Machine-learning estimates for materials that may not exist (not simulated directly)

ML-r2SCAN+rVV10 gives cubic antiperovskite Rb3OBr an ω_max of 311 cm^-1.
ML-r2SCAN predicts that orthorhombic RbNaThO3 (space group Cmcm) has an estimated E_g^SOC of 3.61 eV.
ML-r2SCAN gives monoclinic YHfZr2In2 (space group C2) a magnetization M of 0.001 μB/atom.
ML-r2SCAN predicts that Ni4ZnSb (space group Pnma) has a volumetric mass density of 9.3 g/cm3.
ML-r2SCAN+rVV10 predicts that tetragonal Ba4SiSb4 (space group P42/nmc) has a formation energy E_f calculated with spin–orbit coupling (SOC) of -1.08 eV/atom.
ML-r2SCAN predicts that hexagonal Sr3NiSi5 (space group P-62m) has an unscreened Drude plasma frequency ħω_p of 3.00 eV.
ML-r2SCAN predicts that tetragonal Mn2Co4GeAs (space group P4/mmm) has a N(E_F) of 0.256 per eV per atom.
ML-r2SCAN+rVV10 and r2SCAN predicts that rhombohedral Bi2Ca2S5 (space group R3m) has a maximum polar LO phonon wavenumber of 322 cm^-1.